Estimates, from a fitted model

ML-estimated bulk modulus [GPa]
B$_4$Fe$_3$O$_{12}$Tm = 176
C$_2$CoIr$_5$Sc$_2$ = 267
Ir$_{0.58}$Os$_{0.42}$ = 375
GaSc$_2$ = 77
HfTe1.3Se0.7 = 33.9
EuMo$_3$S$_4$Se$_3$ = 63
Hf2N2O = 213
P4/mbm K3NiH5 = 17.1
Fe$_3$Si$_7$ = 165
AsCoFe = 136
Zr2AsC = 168
P2$_1$/m Nb$_3$S$_9$Y = 65
Ca$_3$Hg$_2$O$_5$ = 78
AlTe = 27.9
O$_2$SeY$_2$ = 114
AuNiTe$_4$ = 51
Sr2NiO2Pb2Se2 = 53
Zr$_{0.152}$Ni$_{2.888}$Al$_{0.88}$Ta$_{0.08}$ = 181
Pnma TlCr$_{0.9}$S$_{0.1}$O$_3$ = 157
Mg$_{0.81}$Cd$_{0.19}$O = 150
Sn2CS = 49.9
O$_6$S$_2$Sr = 22.8
Fe2.925Zn0.081Mg0.069Al1.89Sc0.01Si3O12 = 178
ErV0.9Bi0.1O4 = 136
Ba$_6$Ni$_5$O$_{14.95}$Se$_{0.05}$ = 112
O$_7$Pb$_2$Sr$_2$Zn = 122
CMn4Ag3O12 = 107
Pnma Gd0.7Yb0.3F3 = 88
Sc2WS6 = 40.7
Sc4Cr2WS2O16 = 89
Ni$_4$O$_9$Sb$_2$ = 186
Li$_{0.75}$S$_{0.25}$ = 35.2